Surrogate-model predictions

Formula & Space group & Case & Functional & Migration barrier [eV] \\
\hline
β-Si₃N₄ & - & migration of the Ti interstitial, triply positive & ML-estimated HSE06 & 0.68 \\
hexagonal La₂O₃ & - & migration of the Co interstitial, doubly positive & ML-estimated HSE06 & 0.97 \\
4H-SiC & - & migration of the Zn interstitial, singly positive & ML-estimated r2SCAN & 1.15 \\
polar orthorhombic HfO₂ & - & migration of the In interstitial, singly positive & surrogate HSE06 & 1.67 \\
tetragonal ZrO₂ & - & diffusion of Zr-site Sr via Zr vacancies, net charge -6 & ML-r2SCAN & 3.16 \\
CdTe & F-43m & Hf migration by the interstitial mechanism, zinc-blende, charge +4 & ML-estimated r2SCAN & 1.42 \\